Machine-learning estimates, not calculations

crystal & theory & remark & work of separation [J/m²] \\
\hline
hexagonal WB$_2$ (0001)/hexagonal AlN (10$\bar{1}$0) stack & estimated r²SCAN+rVV10 & this method failed a lab check: work of separation & 3.7 \\
hexagonal Ti$_2$AlN (0001)/TiO$_2$ (101) [P4$_2$/mnm] stack & estimated r²SCAN+rVV10 & this method failed a lab check: work of separation & 3.6 \\